ML-GW (G₀W₀@r2SCAN) predicts that NaBa2Ag(BO3)2 [P21/c] has an estimated E_gap of 5.0 eV.
ML-HSE06 gives Sr3Li3LuBi2S9 [P-3] an estimated E_gap of 2.8 eV.
ML-HSE06 gives SrCa2Br6·8H2O [P21212] an estimated E_gap of 5.6 eV.
ML-HSE06 predicts that Zr4Rh2N [Fd-3m] has an estimated E_gap of 0.0 eV.
ML-HSE06 gives YMgFeTiO6 [P222] an estimated E_gap of 3.6 eV.
ML-HSE06 gives C22H24O6S2 [P-1] an estimated E_gap of 4.4 eV.
ML-DD-r2SCANH with spin-orbit coupling predicts that lanthanum scandate (LaScO3) [P63/mmc] has an estimated E_gap of 5.8 eV.
ML-GW (G₀W₀@r2SCAN) predicts that Bi2CdSe4 [Fd-3m] has an estimated E_gap of 1.2 eV.
ML-HSE06+D3 gives Ti8OsV2Te [C2/m] an estimated E_gap of 0.0 eV.
ML-HSE06 predicts that K17Mg9CdOF35 [I4mm] has an estimated E_gap of 4.6 eV.
ML-GW (G₀W₀@r2SCAN) gives silver bifluoride (AgHF2) [P4/mbm] an estimated E_gap of 4.7 eV.
ML-HSE06 gives Li3LaSe2 [P-3m1] an estimated E_gap of 0.0 eV.
ML-HSE06 gives Ba4Pd6Se9N6 [Fmmm] an estimated E_gap of 0.7 eV.
ML-HSE06 gives CaGd2BeO5 [Pna21] an estimated E_gap of 5.6 eV.
ML-HSE06 gives RbPuCuSnS4 [P1] an estimated E_gap of 1.1 eV.
ML-HSE06 predicts that Ba2LaGe2O7 [Cm] has an estimated E_gap of 2.5 eV.
ML-HSE06 gives CsTlCr2I2O12 [Cm] an estimated E_gap of 2.9 eV.
ML-HSE06 gives SrLaCu3 [Ibam] an estimated E_gap of 0.0 eV.
ML-HSE06 gives ScPdAs [F-43m] an estimated E_gap of 0.6 eV.
ML-HSE06 predicts that AgSb15Ge16Te48 [R3] has an estimated E_gap of 0.4 eV.
ML-HSE06 predicts that NaBNH5 [Pbca] has an estimated E_gap of 5.6 eV.
ML-HSE06 gives KIF2 [R-3m] an estimated E_gap of 3.4 eV.
ML-GW (G₀W₀@HSE06) gives AgBiHgGeS4 [P21] an estimated E_gap of 2.0 eV.
ML-HSE06 gives Cs4H2BrCl [P2/m] an estimated E_gap of 4.1 eV.